Predictions of a model fitted to DFT:

ML-r2SCAN gives tetragonal intermetallic Zr₃NbPd₂ (P4/mmm, No. 123) a σ_abs/V for a small spherical nanoparticle in water at λ = 700–1350 nm of 4.0 μm²/μm³. ML-r2SCAN gives orthorhombic intermetallic Ir₆CuZn₅ (Immm, No. 71) a lowest principal unscreened plasma frequency of 5.4 eV. ML-r2SCAN with HSE06 band edges gives the ZnO(101̄0)–PtGa₂ interface (remark: this method failed a lab check) a p-type barrier height of 2.4 eV. ML-r2SCAN gives tetragonal Rb₂TlGaF₆ (rubidium thallium gallium fluoride) (P4₂/n, No. 86) an atomic volume of 18 Å³ per atom. ML-r2SCAN predicts that monoclinic Ca₃Pd₂As₄ (calcium palladium arsenide) (C2/m, No. 12) has an imaginary dielectric function ε2 (interband only) at 3 eV of 11. ML-r2SCAN predicts that Rb2KCaF5 (P4/mmm) (at 300 K) has a κ_lat (c axis) of 0.9 W/(m K). ML-r2SCAN gives orthorhombic intermetallic Zr₂Cu₂Al₃ (Cmcm, No. 63) a σ_abs/V for a small spherical nanoparticle in water at λ = 400–700 nm of 16 μm²/μm³. ML-r2SCAN predicts that orthorhombic Ba₂PdO₄ (barium palladium oxide) (Pbam, No. 55) has an electron polaron binding energy Ep of 128 meV. ML-r2SCAN gives Am6Mg26Mn2Ga3Sn9 (Pm) a reflectivity for light of wavelength 650 nm of 58 %. ML-r2SCAN predicts that monoclinic FeAlLu₃BS₈ (P2₁/m, No. 11) (T/K = 300) has an ω at 90% κph accumulation of 103 1/cm. ML-r2SCAN gives orthorhombic intermetallic LaZnHgPd₂ (Cmce, No. 64) a highest plasma frequency ωp in any direction of 4.5 eV. ML-r2SCAN gives orthorhombic Ca₂Rh₃As₄ (calcium rhodium arsenide) (Fmmm, No. 69) a product of resistivity and electron mean free path along the most favourable axis of 20 ×10⁻¹⁶ Ω m².